Au(100) contact to 1L arsenene by ML-r²SCAN+rVV10 with HSE06 band edges (remark: this method failed a lab check) => Φ_Bn 0.73 eV
Cu(110) contact to 1L WSSe (Se side down) by ML-r²SCAN+rVV10 with HSE06 band edges (remark: this method failed a lab check) => Φ_Bn 0.76 eV
Cu(100) contact to 1L BiOBr by ML-r²SCAN+rVV10 with HSE06 band edges (remark: this method failed a lab check) => Φ_Bn -0.51 eV
CuZn(110) contact to 1L SnSe by ML-r²SCAN+rVV10 with HSE06 band edges (remark: this method failed a lab check) => Φ_Bn 0.76 eV